Calculated results with some random noise added

monoclinic O₂Zr (P2₁/c, #14), O-site Cl adjacent to Zr-site Mg (Cl_O–Mg_Zr) | approximate HSE | binding energy Eb (isolated defects minus complex) for (Cl_O–Mg_Zr)⁻² formed from Cl_O⁰ + Mg_Zr⁻² 1.59 eV